Estimates, from a fitted model

For each compound: ML-estimated band gap [electron volts]; ML-estimated Debye temperature Θ_D [K]; ML-estimated volume per atom [Å³]; ML-estimated melting point T_m [K]
Y₄InSbS₉ = 1.96 292 22.4 1462
Zn₀.₈₅Be₀.₁₅SnO₃ = 3.70 485 11.27 1761
ErYW₂O₉ = 3.95 374 12.84 1770
Li₂Dy₂Mo₃O₁₀ = 0.90 447 11.53 1647
ZnS₀.₀₈Se₁.₉₂O₅ = 4.18 280 13.94 787
ZrHg₃I₆O₂ = 1.92 111 33.0 717
Sn₀.₅₁Ti₀.₅₁Se₂ = 0.46 206 23.9 1092
MgAl2B2Te7 = 1.76 198 28.1 1022
Ce3La7Er9S27 = 1.50 278 23.7 1902
PrInS3 = 1.59 277 22.5 1449
ZnW₀.₈Mo₀.₂O₄ = 3.39 367 11.45 1410
Ba₀.₀₆Sr₀.₉₄ZrO₃ = 5.52 541 13.89 2835
Zr₂SiBi₂O₉ = 3.93 387 13.10 1607
SrGe₂As₂ = 0.74 285 24.1 1217
Sn0.96V0.04S2 (space group P-3m1) = 1.97 226 22.7 1039
SrB₂.₈Al₁.₂O₇ = 7.12 687 9.59 1519
BaSr₂.₈Ca₀.₂Sb₂O (space group #107) = 1.15 221 31.1 1648
KScTiS4 (space group Imma) = 1.37 297 23.1 1322
BaCd1.94Be0.06As2 = 0.60 228 26.8 1342
CsFe2S2.82O0.18 = 0.81 211 24.8 1147
NaZr2As0.02P2.98O12 = 5.59 523 14.18 1729
Ba₃AlO₄Br (space group #62) = 5.06 283 19.80 1873
MnBSbO2 = 1.66 298 15.13 1192
CaTiO₀.₇₉S₂.₂₁ (space group #62) = 1.16 387 17.76 1450
V₁.₈₅P₀.₁₅O₅ = 2.14 467 12.78 1063
Lu₀.₇₆Er₀.₂₄VO₄ = 3.66 408 12.97 1989
RbSbTe3 = 0.80 133 37.9 731
FeZr₂CoN₀.₃O₅.₇ = 1.94 473 11.32 1781
Ca₂H₃I = 3.21 334 17.48 1175
Ca1.73Co0.27O (space group Pn-3m) = 1.50 382 20.8 1470
Ga₀.₉₈In₀.₀₂N = 3.18 622 11.58 2232
Cd₀.₅₁Hg₀.₄₉Te = 0.39 144 33.8 1060